Surrogate-model predictions

hafnium oxide (HfO2) (space group Pca2_1), Cu-Cu pair (Cu_Hf–Cu_Hf) / estimated hybrid DFT (HSE06) (remark: shallow levels aren't counted) / transition level above valence band (+1/0): 0.61 eV